Predictions of a model fitted to DFT for real and hypothetical materials

At the ML-r²SCAN level, tetragonal Y6MgCu [P4/mmm] shows a sunlight absorbed by an opaque piece of 42.6 %.
According to ML-r²SCAN, monoclinic Mg4ScAl12InPt [C2/m] has a sunlight absorbed by an opaque piece of 24.3 %.
At the ML-r²SCAN level, trigonal ordered Hf0.5Zr0.5As [P-3m1] shows a sunlight absorbed by an opaque piece of 45.9 %.
At the ML-r²SCAN level, triclinic Nb47Si21Ag7Ge5 [P-1] shows a sunlight absorbed by an opaque piece of 42.0 %.
According to ML-r²SCAN, tetragonal MgMnRuAs2 [I-4m2] has a sunlight absorbed by an opaque piece of 51.5 %.
At the ML-r²SCAN level, tetragonal Ba3Ca4Si8Ru4Rh [P422] shows a sunlight absorbed by an opaque piece of 55.5 %.
At the ML-r²SCAN level, PdAg5Zn6 [Immm] shows a sunlight absorbed by an opaque piece of 16.1 %.
At the ML-r²SCAN level, Nb6Mo5Ni [Immm] shows a sunlight absorbed by an opaque piece of 32.4 %.
At the ML-r²SCAN level, hexagonal Ni3CuAl3Ge2 [P-62m] shows a sunlight absorbed by an opaque piece of 40.3 %.
According to ML-r²SCAN, cubic UY3B [Pm-3m] has a sunlight absorbed by an opaque piece of 46.4 %.
At the ML-r²SCAN level, Ho12Tl4ZnGa9Ge3Pd3 [Pmm2] shows a sunlight absorbed by an opaque piece of 43.8 %.
According to ML-r²SCAN, tetragonal CaRuIrSi2 [I-4m2] has a sunlight absorbed by an opaque piece of 50.4 %.
At the ML-r²SCAN level, tetragonal CrNi5PtRh [P4/mmm] shows a sunlight absorbed by an opaque piece of 28.0 %.
According to ML-r²SCAN, orthorhombic Y2Zn2Al [Cmmm] has a sunlight absorbed by an opaque piece of 42.2 %.
At the ML-r²SCAN level, orthorhombic La3Pt2Au3Zn [Amm2] shows a sunlight absorbed by an opaque piece of 42.0 %.
At the ML-r²SCAN level, monoclinic Sr2Rh2Fe3 [C2/m] shows a sunlight absorbed by an opaque piece of 46.5 %.
According to ML-r²SCAN, orthorhombic Sc2NiPd5 [Pbam] has a sunlight absorbed by an opaque piece of 45.3 %.
According to ML-r²SCAN, tetragonal La2Zn4In3Sc [P-4m2] has a sunlight absorbed by an opaque piece of 42.4 %.
At the ML-r²SCAN level, rhombohedral Ca3YMg44Zr3Zn [R3m] shows a sunlight absorbed by an opaque piece of 25.3 %.
At the ML-r²SCAN level, rhombohedral LaSc6Ga4 [R-3] shows a sunlight absorbed by an opaque piece of 44.2 %.
According to ML-r²SCAN, Sr2Ca3Mg3Ag4 [P6/mmm] has a sunlight absorbed by an opaque piece of 22.2 %.
According to ML-r²SCAN, Ca6HfMg7In3Ag6 [R3m] has a sunlight absorbed by an opaque piece of 32.0 %.
According to ML-r²SCAN, Tb5Th [Cmmm] has a sunlight absorbed by an opaque piece of 38.0 %.
According to ML-r²SCAN, tetragonal Sm4Al11Cr4Cd3 [I4/mmm] has a sunlight absorbed by an opaque piece of 43.1 %.
At the ML-r²SCAN level, Pr2YTa4Bi5 [P4/nmm] shows a sunlight absorbed by an opaque piece of 49.5 %.
According to ML-r²SCAN, cubic WMn5Zn4 [I4132] has a sunlight absorbed by an opaque piece of 41.8 %.
At the ML-r²SCAN level, Nb6PtAg [Pm-3] shows a sunlight absorbed by an opaque piece of 31.6 %.
According to ML-r²SCAN, tetragonal Mg2BiPdO6 [I4/mmm] has a sunlight absorbed by an opaque piece of 73.5 %.
According to ML-r²SCAN, tetragonal LaPd6Se2 [I4mm] has a sunlight absorbed by an opaque piece of 48.2 %.
According to ML-r2SCAN+rVV10, monoclinic AuInSb [C2/m] has a sunlight absorbed by an opaque piece of 30.9 %.
At the ML-r2SCAN+rVV10 level, monoclinic La4Sc3S8 [C2/m] shows a sunlight absorbed by an opaque piece of 55.4 %.
At the ML-r²SCAN level, rhombohedral Sr4YMg2 [R-3m] shows a sunlight absorbed by an opaque piece of 37.4 %.